Estimates for ideal, clean interfaces

hexagonal Li3P (0001) with a rhombohedral ZnGeO3 (0001) overlayer by estimated r2SCAN+rVV10 -> ideal work of separation (W_sep) 1.68 J m-2
cubic antiperovskite Ca3PN (110) with a tetragonal Ba2CaWO6 (112) overlayer by estimated r2SCAN+rVV10 -> ideal work of separation (W_sep) 1 J m-2
RuAl (110)/LaPO4 (001) by estimated r2SCAN+rVV10 (remark: this method failed a lab check: a work of adhesion's change between two substrates) -> separation work 0.92 J m-2
Ruddlesden-Popper Ba2ZrS4 (001) with a tetragonal Ta5Si3 (211) overlayer by estimated r2SCAN+rVV10 (remark: this method failed a lab check: work of separation) -> ideal work of separation (W_sep) 1.34 J m-2
orthorhombic MgSiN2 (010) with an α-Ti3SiC2 (0001) overlayer by estimated r2SCAN+rVV10 (remark: this method failed a lab check: work of separation) -> ideal work of separation (W_sep) 3.15 J m-2
WC-type ZrTe (10-10) with a cubic ScPd3 (100) overlayer by estimated r2SCAN+rVV10 -> ideal work of separation (W_sep) 1.86 J m-2
orthorhombic LaAsTe (001) with a Pu2C3-type Y2C3 (100) overlayer by estimated r2SCAN+rVV10 (remark: this method failed a lab check: work of separation) -> ideal work of separation (W_sep) 1.74 J m-2
P-62m TaN(11-20) on P4/mmm NbIr(110) by estimated r2SCAN+rVV10 -> ideal work of separation (W_sep) 3.84 J m-2
C2/c Ba2ZnO3(001) on Cc Cu2GeSe3(010) by estimated r2SCAN+rVV10 -> ideal work of separation (W_sep) 0.93 J m-2
C49 ZrSi2 (001) with an orthorhombic HfSi2 (010) overlayer by estimated r2SCAN+rVV10 -> ideal work of separation (W_sep) 2.94 J m-2
bcc W (100) with a trigonal Sc2C (01-11) overlayer by estimated r2SCAN+rVV10 -> ideal work of separation (W_sep) 5.11 J m-2
orthorhombic Y3Ge5 (001) with a L21 Co2FeAl (100) overlayer by estimated r2SCAN+rVV10 -> ideal work of separation (W_sep) 4.57 J m-2
cubic Cu3TaSe4 (100) with a cubic SrPd2 (110) overlayer by estimated r2SCAN+rVV10 (remark: this method failed a lab check: work of separation) -> ideal work of separation (W_sep) 1.6 J m-2
cubic CoAl2O4 (100) with a β-W (100) overlayer by estimated r2SCAN+rVV10 (remark: this method failed a lab check: work of separation) -> ideal work of separation (W_sep) 2.85 J m-2
cubic CsBr (100) with a spinel ZnCr2O4 (100) overlayer by estimated r2SCAN+rVV10 -> ideal work of separation (W_sep) 0.95 J m-2
P6/mmm TaB2(10-11) on P63/mmc NbSe2(0001) by estimated r2SCAN+rVV10 -> ideal work of separation (W_sep) 0.96 J m-2
tetragonal SnO2 (101) with a tetragonal Ba2PbO4 (110) overlayer by estimated r2SCAN+rVV10 -> ideal work of separation (W_sep) 1.71 J m-2
bcc Cr (100) with a tetragonal CuAl2 (101) overlayer by estimated r2SCAN+rVV10 -> ideal work of separation (W_sep) 3.09 J m-2
hexagonal TaSi2 (10-10) with a C40 NbGe2 (10-10) overlayer by estimated r2SCAN+rVV10 -> ideal work of separation (W_sep) 4 J m-2
cubic ZrRh3 (111) with a hexagonal LaGa2 (0001) overlayer by estimated r2SCAN+rVV10 -> ideal work of separation (W_sep) 3.65 J m-2
tetragonal Ta3B2 (100) with a tetragonal Ti5Se4 (110) overlayer by estimated r2SCAN+rVV10 -> ideal work of separation (W_sep) 2.16 J m-2
cubic RuSi (100) with a cubic LaSe (100) overlayer by estimated r2SCAN+rVV10 (remark: this method failed a lab check: work of separation) -> ideal work of separation (W_sep) 2.24 J m-2
Al3Sc (111)/W5Si3 (101) by estimated r2SCAN+rVV10 (remark: this method has passed no lab check, and failed one on pairs that react) -> separation work 3.36 J m-2
Au(111) on Y2SiO5(001) (X2 oxyorthosilicate structure) by estimated r2SCAN+rVV10 (remark: this method failed a lab check: a work of adhesion's change between two substrates) -> separation work 0.78 J m-2
Pm-3m YPd3(111) on P6/mmm YCu5(0001) by estimated r2SCAN+rVV10 -> ideal work of separation (W_sep) 3.44 J m-2
TiSi2 (111) (Fddd) with a monoclinic CoGe (001) overlayer by estimated r2SCAN+rVV10 -> ideal work of separation (W_sep) 3.56 J m-2
tetragonal MoO2 (101) with a L12 CuAu3 (111) overlayer by estimated r2SCAN+rVV10 -> ideal work of separation (W_sep) 1.82 J m-2
cubic LaSn3 (100) with a C40 NbGe2 (10-10) overlayer by estimated r2SCAN+rVV10 -> ideal work of separation (W_sep) 2.05 J m-2
orthorhombic Sr2Ta2O7 (010) with a cubic ZnSe (110) overlayer by estimated r2SCAN+rVV10 -> ideal work of separation (W_sep) 0.75 J m-2
tetragonal GeO2 (100) with a monoclinic ZnWO4 (110) overlayer by estimated r2SCAN+rVV10 -> ideal work of separation (W_sep) 0.83 J m-2
cubic InSb (110) with a cubic MgAu (110) overlayer by estimated r2SCAN+rVV10 (remark: this method failed a lab check: work of separation) -> ideal work of separation (W_sep) 1.11 J m-2
Fm-3m Ir(100) on Fd-3m ScNi2(100) by estimated r2SCAN+rVV10 -> ideal work of separation (W_sep) 4.97 J m-2